Within ML-DFT-r2SCAN, Dy(SeO3)F (Pnma) is found to have a hole eff. mass of 3.4 m_e.
Within ML-DFT-r2SCAN, trigonal CaSe2O7 (P-3m1, #164) is found to have a hole eff. mass of 8.2 m_e.
Within ML-r2SCAN+rVV10, orthorhombic TlEuBr3 (Cmcm, #63) is found to have a hole eff. mass of 37 m_e.
Within ML-r2SCAN+rVV10, tetragonal FrPbBrCl2 (I4/mcm, #140) is found to have a hole eff. mass of 0.254 m_e.